Surrogate-model predictions for possibly hypothetical materials (not simulated directly)

* (10-2)-oriented Bi<sub>3</sub>SbTe<sub>6</sub> surface (P2<sub>1</sub>/m, no. 11): ML-r2SCAN+rVV10 VBM depth below vacuum 5.1 eV
* RbNa2LiF4 (Cmcm), (100) surface: ML-r2SCAN meta-GGA VBM depth below vacuum 6.6 eV
* (111)-oriented KSbTe<sub>2</sub> surface (Fd-3m, no. 227): ML-r2SCAN+rVV10 VBM depth below vacuum 3.6 eV
* LiBiTe2 (I41/amd), (100) surface: ML-r2SCAN+rVV10 VBM depth below vacuum 5.0 eV
* (112)-oriented Mg<sub>2</sub>TeSe surface (P-4m2, no. 115): ML-r2SCAN meta-GGA VBM depth below vacuum 6.1 eV
* (110)-oriented Sr<sub>6</sub>ZrSe<sub>8</sub> surface (Fm-3m, no. 225): ML-r2SCAN+rVV10 VBM depth below vacuum 4.3 eV
* (010)-oriented ScInAl<sub>2</sub>O<sub>6</sub> surface (P2<sub>1</sub>/m, no. 11): ML-r2SCAN meta-GGA VBM depth below vacuum 6.6 eV
* (001)-oriented CBrS<sub>2</sub>F<sub>5</sub> surface (P-1, no. 2): ML-r2SCAN+rVV10 VBM depth below vacuum 7.2 eV
* (310)-oriented C<sub>16</sub>H<sub>18</sub>N<sub>2</sub> surface (P-1, no. 2): ML-r2SCAN meta-GGA VBM depth below vacuum 5.3 eV
* (100)-oriented C<sub>13</sub>H<sub>17</sub>NO surface (P2<sub>1</sub>, no. 4): ML-r2SCAN+rVV10 VBM depth below vacuum 5.0 eV
* (010)-oriented Cs<sub>2</sub>PbSe<sub>2</sub> surface (Ibam, no. 72): ML-r2SCAN meta-GGA VBM depth below vacuum 3.4 eV
* (310)-oriented Li<sub>5</sub>SbS<sub>3</sub>I<sub>2</sub> surface (Pnnm, no. 58): ML-r2SCAN+rVV10 VBM depth below vacuum 5.6 eV
* (332)-oriented MgNiSnO<sub>4</sub> surface (Imma, no. 74): ML-r2SCAN meta-GGA VBM depth below vacuum 5.2 eV
* In4Hg6TeSe10S (P21), (001) surface: ML-r2SCAN+rVV10 VBM depth below vacuum 5.8 eV
* BaSnCl2F2 (P4mm), (105) surface: ML-r2SCAN meta-GGA VBM depth below vacuum 6.0 eV
* (113)-oriented B<sub>2</sub>AsP surface (P-4m2, no. 115): ML-r2SCAN meta-GGA VBM depth below vacuum 5.4 eV
* (201)-oriented lanthanum disulphide surface (C2/m, no. 12): ML-r2SCAN meta-GGA VBM depth below vacuum 5.4 eV
* potassium trithioantimonate(III) (P2<sub>1</sub>3, no. 198), (100) surface plane: ML-r2SCAN+rVV10 VBM depth below vacuum 4.2 eV
* Rb4(CN)Cl3 (Cm), (010) surface: ML-r2SCAN meta-GGA VBM depth below vacuum 5.2 eV
* Ba7Th3Fe6Se17 (P21), (001) surface: ML-r2SCAN+rVV10 VBM depth below vacuum 3.8 eV
* (001)-oriented Li<sub>2</sub>CuHf<sub>2</sub>AlTe<sub>6</sub> surface (I-42d, no. 122): ML-r2SCAN meta-GGA VBM depth below vacuum 4.7 eV
* (101)-oriented AlPaBr<sub>8</sub> surface (Pm, no. 6): ML-r2SCAN meta-GGA VBM depth below vacuum 7.5 eV
* SrPa2O6 (P-31m), (10-10) surface: ML-r2SCAN meta-GGA VBM depth below vacuum 5.9 eV
* (001)-oriented Cs<sub>2</sub>KPaSe<sub>4</sub> surface (P2/m, no. 10): ML-r2SCAN+rVV10 VBM depth below vacuum 2.3 eV